Properties predicted by machine learning for known or invented materials:

| crystal | functional | remark | hole barrier from the first layer into the second [eV] |
|---|---|---|---|
| β-AlGaO3/β-Al0.25In0.5Ga1.25O3 heterostructure, strained to β-Al1.25Ga0.75O3 (−201) | an ML model of a dielectric-dependent hybrid with spin–orbit coupling | this method failed a lab check | -0.64 |
| β-Al0.75Ga1.25O3/β-Al1.25In0.5Ga0.25O3 on β-Al1.25In0.25Ga0.5O3(010) | an ML model of a dielectric-dependent hybrid with spin–orbit coupling | this method failed a lab check | 0.14 |
| NaSbO3/BiGaO3 heterostructure, strained to NaSbO3 (001) | an ML model of a dielectric-dependent hybrid with spin–orbit coupling | this method failed a lab check | -1.91 |
| K0.5Ag0.5NbO3/LaScO3 heterostructure, strained to AgNbO3 (001) | an ML model of a dielectric-dependent hybrid with spin–orbit coupling | this method failed a lab check | 0.35 |
| Ba0.5Pb0.5SnO3/SrHfO3 on PrScO3(001) | an ML model of a dielectric-dependent hybrid with spin–orbit coupling | this method failed a lab check | 0.49 |
| Ba0.5Sr0.5Zr0.25Sn0.75O3/Sr0.5Pb0.5HfO3 heterostructure, strained to KTaO3 (001) | an ML model of a dielectric-dependent hybrid with spin–orbit coupling | this method failed a lab check | -1.37 |
| PbSnO3/AgSbO3 heterostructure, strained to SrHfO3 (001) | an ML model of a dielectric-dependent hybrid with spin–orbit coupling | this method failed a lab check | -0.14 |
| KNb0.25Sb0.75O3/PbSnO3 heterostructure, strained to YGa0.25Lu0.75O3 (001) | an ML model of a dielectric-dependent hybrid with spin–orbit coupling | this method failed a lab check | -0.98 |
| PbSn0.25Ti0.75O3/K0.5Ag0.5NbO3 heterostructure, strained to PrScO3 (001) | an ML model of a dielectric-dependent hybrid with spin–orbit coupling | this method failed a lab check | 0.46 |
| β-Al0.5In0.25Ga1.25O3/β-Al0.75Ga1.25O3 heterostructure, strained to β-AlIn0.25Ga0.75O3 (−201) | an ML model of a dielectric-dependent hybrid with spin–orbit coupling | this method failed a lab check | 0.28 |
| KNb0.5Sb0.5O3/SrZr0.25Ti0.75O3 heterostructure, strained to LaScO3 (001) | an ML model of a dielectric-dependent hybrid with spin–orbit coupling | this method failed a lab check | -0.31 |
| β-Al0.25In0.5Ga1.25O3/β-Al1.5In0.25Ga0.25O3 heterostructure, strained to β-Al0.75In0.5Ga0.75O3 (−201) | an ML model of a dielectric-dependent hybrid with spin–orbit coupling | this method failed a lab check | 0.53 |
| β-Al0.75In0.5Ga0.75O3/β-Ga2O3 heterostructure, strained to β-In2O3 (001) | an ML model of a dielectric-dependent hybrid with spin–orbit coupling | this method failed a lab check | -0.01 |
| Ca0.5Pb0.5HfO3/LaGa0.75Sc0.25O3 on LaGa0.75Sc0.25O3(001) | an ML model of a dielectric-dependent hybrid with spin–orbit coupling | this method failed a lab check | 1.17 |
| β-Al0.75Ga1.25O3/β-Al1.25In0.5Ga0.25O3 heterostructure, strained to β-Al0.75In0.5Ga0.75O3 (010) | an ML model of a dielectric-dependent hybrid with spin–orbit coupling | this method failed a lab check | 0.21 |
| β-Al0.75In0.25GaO3/β-Al0.5In0.25Ga1.25O3 heterostructure, strained to β-Al0.25Ga1.75O3 (010) | an ML model of a dielectric-dependent hybrid with spin–orbit coupling | this method failed a lab check | -0.08 |
| Sr0.5Pb0.5SnO3/BiAlO3 heterostructure, strained to GdScO3 (001) | an ML model of a dielectric-dependent hybrid with spin–orbit coupling | this method failed a lab check | 0.03 |
| Sr0.5Ca0.5Zr0.75Sn0.25O3/CaSnO3 heterostructure, strained to SrTi0.25Ge0.75O3 (001) | an ML model of a dielectric-dependent hybrid with spin–orbit coupling | this method failed a lab check | 0.29 |
| CaSn0.5Ge0.5O3/CaZrO3 on La0.5Y0.5ScO3(001) | an ML model of a dielectric-dependent hybrid with spin–orbit coupling | this method failed a lab check | -0.05 |
| Sr0.5Pb0.5SnO3/LaScO3 heterostructure, strained to KNb0.5Sb0.5O3 (001) | an ML model of a dielectric-dependent hybrid with spin–orbit coupling | this method failed a lab check | 0.45 |
| YLuO3/SrSn0.75Ti0.25O3 on Ba0.5Pb0.5SnO3(001) | an ML model of a dielectric-dependent hybrid with spin–orbit coupling | this method failed a lab check | 0.73 |
| β-Al1.5In0.5O3/β-Al1.5Ga0.5O3 heterostructure, strained to β-Ga2O3 (001) | an ML model of a dielectric-dependent hybrid with spin–orbit coupling | this method failed a lab check | 0.03 |
| K0.5Na0.5Ta0.75Nb0.25O3/LaAlO3 on Ba0.5Sr0.5TiO3(001) | an ML model of a dielectric-dependent hybrid with spin–orbit coupling | this method failed a lab check | -0.14 |
| KTaO3/SrGeO3 heterostructure, strained to PrScO3 (001) | an ML model of a dielectric-dependent hybrid with spin–orbit coupling | this method failed a lab check | -0.36 |